Learned estimates of DFT results for real and hypothetical materials (not first-principles results).

At the ML-r²SCAN+rVV10 with HSE06 band edges level, Pm-3m PrB6(111) on Cmc21 BaZnF4(010) (remark: this method failed a lab check; 4f levels left out) shows a Schottky barrier to the conduction band of 1.3 eV.
At the ML-HSE level, Hf6As2Pt3Se6 (P-62m) shows an estimated bandgap of 0.0 eV.
According to ML-r²SCAN+rVV10, thortveitite-structured Sc2Si2O7(111) covered by RuAl(110) (remark: this method failed a lab check) has a work of separation of 1.1 J m-2.
According to an ML model of a dielectric-dependent hybrid + spin-orbit coupling, PbHfO3/Ca0.5Pb0.5Sn0.5Ti0.5O3 grown on SrSn0.5Ti0.5O3(001) (remark: this method failed a lab check) has a valence band discontinuity ΔEv (positive if higher in the first layer) of -0.2 eV.